ML-r2SCAN with HSE06 band edges predicts that the O vacancy in LaMoO$_4$F [C2/m, No. 12] (under the most favorable growth conditions for the defect) (remark: further charges may be stable) has a defect formation energy at mid-gap of 0.4 eV.